Surrogate-model predictions

According to ML-r2SCAN+rVV10, Zr(0001) on FeSi-type CoSi(001) (remark: this method has passed no lab check, and failed one on pairs that react) has a reversible work per unit area to separate the interface into two free surfaces of 4.27 J m-2. At the ML-r2SCAN+rVV10 level, Pm-3n W(100) on Pm-3m TbHg(110) shows a work per unit area to separate the interface into two free surfaces of 3.43 J m-2. At the ML-r2SCAN+rVV10 level, P4/mbm Hf3Si2(100) on P-4m2 Si3Ge(112) [diamond structure (110)] (remark: this method failed a lab check: work of separation) shows a work per unit area to separate the interface into two free surfaces of 3.18 J m-2. At the ML-r2SCAN+rVV10 level, a film of Co(100) (Fm-3m) on TaC(100) (Fm-3m) shows a work per unit area to separate the interface into two free surfaces of 3.06 J m-2. At the ML-r2SCAN+rVV10 level, Ce(111) on HfO2(100) (polar orthorhombic hafnia type) (remark: this method failed a lab check: a work of adhesion's change between two substrates) shows a reversible work per unit area to separate the interface into two free surfaces of 2.05 J m-2. According to ML-r2SCAN+rVV10, a film of AlNbO4(001) (C2/m) on MoS2(0001) (R3m) has a work per unit area to separate the interface into two free surfaces of 0.37 J m-2. According to ML-r2SCAN+rVV10, Pm-3m YPt3(100) on P63/mmc V2AlC(0001) has a work per unit area to separate the interface into two free surfaces of 5.32 J m-2. According to ML-r2SCAN+rVV10, a film of Tb(0001) (P63/mmc) on YZn(111) (Pm-3m) has a work per unit area to separate the interface into two free surfaces of 2.56 J m-2. At the ML-r2SCAN+rVV10 level, P63/mmc NbSe2(0001) on P4/nmm ZrS(001) shows a work per unit area to separate the interface into two free surfaces of 0.7 J m-2. According to ML-r2SCAN+rVV10, a film of PrHg(111) (Pm-3m) on LaAlO3(0001) (R-3c) (remark: this method failed a lab check: work of separation) has a work per unit area to separate the interface into two free surfaces of 1.45 J m-2. At the ML-r2SCAN+rVV10 level, a film of W(111) (Pm-3n) on ThNi2(0001) (P6/mmm) shows a work per unit area to separate the interface into two free surfaces of 5.93 J m-2. At the ML-r2SCAN+rVV10 level, a film of Ta5N6(10-10) (P63/mcm) on Nb5Si3(100) (I4/mcm) shows a work per unit area to separate the interface into two free surfaces of 4.52 J m-2. At the ML-r2SCAN+rVV10 level, Pb(111) on SrO-terminated cubic perovskite-type SrTiO3(001) (remark: this method failed a lab check: a work of adhesion's change between two substrates) shows a reversible work per unit area to separate the interface into two free surfaces of 0.47 J m-2. According to ML-r2SCAN+rVV10, a film of K2S(110) (Fm-3m) on Rb3AuO(110) (Pm-3m) has a work per unit area to separate the interface into two free surfaces of 0.37 J m-2. At the ML-r2SCAN+rVV10 level, P6/mmm LaCu2(10-11) on Pnma LaRhO3(001) (remark: this method failed a lab check: work of separation) shows a work per unit area to separate the interface into two free surfaces of 3 J m-2. According to ML-r2SCAN+rVV10, a film of Li2Te(110) (Fm-3m) on BiO2(11-1) (C2/c) has a work per unit area to separate the interface into two free surfaces of 1.07 J m-2.